Machine-learning estimates, not calculations

With ML-r2SCAN+rVV10, we obtain for Bi(0001) bonded to MoO2(010) (remark: this method has passed no lab check, and failed one on pairs that react) a work of separation of 0.44 J m⁻².

With ML-r2SCAN+rVV10, we obtain for fcc Pb(111) on a fcc Ni(100) substrate a work of separation of 2.78 J m⁻².

Calculations on Pt3Sn(111) on Ta2O5(100) (B-type pentoxide structure) with ML-r2SCAN+rVV10 (remark: this method failed a lab check: a work of adhesion's change between two substrates) yield a work of separation of 0.92 J m⁻².

With ML-r2SCAN+rVV10, we obtain for R-3m Cs2O(10-14) on F-43m BeTe(110) a work of separation of 0.39 J m⁻².

With ML-r2SCAN+rVV10, we obtain for fcc Ag(110) on a monoclinic Ta2O5(110) substrate (remark: this method failed a lab check: work of separation) a work of separation of 0.82 J m⁻².

With ML-r2SCAN+rVV10, we obtain for R-3m Ti8C5(0001) on P6/mmm TiB2(0001) a work of separation of 8.49 J m⁻².

Calculations on Pm-3m SmRh(110) on P3221 SiO2(10-11) with ML-r2SCAN+rVV10 (remark: this method failed a lab check: work of separation) yield a work of separation of 2.98 J m⁻².

Calculations on cubic LuMg(110) on an orthorhombic Rh2O3(100) substrate with ML-r2SCAN+rVV10 (remark: this method failed a lab check: work of separation) yield a work of separation of 4.95 J m⁻².

Calculations on orthorhombic Zr3AlN(021) on a tetragonal Nb3B2(100) substrate with ML-r2SCAN+rVV10 yield a work of separation of 4.32 J m⁻².

With ML-r2SCAN+rVV10, we obtain for I-42d AgAlSe2(110) on R-3m RbTmO2(0001) a work of separation of 0.24 J m⁻².

With ML-r2SCAN+rVV10, we obtain for cubic KTaO3(110) on a cubic LiBr(100) substrate a work of separation of 0.52 J m⁻².

Calculations on Zr(0001) on Ta-ended TaN(10−11) (tungsten carbide structure) with ML-r2SCAN+rVV10 (remark: this method has passed no lab check, and failed one on pairs that react) yield a work of separation of 4.33 J m⁻².

With ML-r2SCAN+rVV10, we obtain for C49 ZrSi2(001) on a tetragonal W2B(101) substrate a work of separation of 4.14 J m⁻².

With ML-r2SCAN+rVV10, we obtain for Hf(0001) bonded to rutile-type SiO2(100) (remark: this method failed a lab check: a work of adhesion's change between two substrates) a work of separation of 1.41 J m⁻².

Calculations on tetragonal Nb3Si2(110) on a trigonal Ti3O(10-10) substrate with ML-r2SCAN+rVV10 yield a work of separation of 4.04 J m⁻².

With ML-r2SCAN+rVV10, we obtain for hexagonal Re(10-10) on a hexagonal ZnO(11-20) substrate (remark: this method failed a lab check: work of separation) a work of separation of 2.3 J m⁻².

With ML-r2SCAN+rVV10, we obtain for cubic Cu3VS4(100) on a cubic FeS2(100) substrate a work of separation of 1.03 J m⁻².

Calculations on Fd-3m LuRh2(111) on Fm-3m HfN(100) with ML-r2SCAN+rVV10 yield a work of separation of 3.52 J m⁻².

With ML-r2SCAN+rVV10, we obtain for α2-Ti3Al(0001) on an orthorhombic LaFeO3(110) substrate (remark: this method failed a lab check: work of separation) a work of separation of 3.05 J m⁻².

Calculations on cubic DyH2(111) on a hexagonal Li3P(0001) substrate with ML-r2SCAN+rVV10 (remark: this method failed a lab check: work of separation) yield a work of separation of 0.84 J m⁻².

With ML-r2SCAN+rVV10, we obtain for hexagonal WC(10-10) on a cubic Ni3Ge(110) substrate a work of separation of 4.78 J m⁻².

With ML-r2SCAN+rVV10, we obtain for C2/m Ni3Sn4(100) on I-42d CuGaSe2(101) (remark: this method failed a lab check: work of separation) a work of separation of 1.56 J m⁻².

With ML-r2SCAN+rVV10, we obtain for hcp Os(10-11) on a C15 YPt2(111) substrate a work of separation of 4.4 J m⁻².

Calculations on P4/mmm MnPd(110) on Fm-3m TiN(100) with ML-r2SCAN+rVV10 yield a work of separation of 1.79 J m⁻².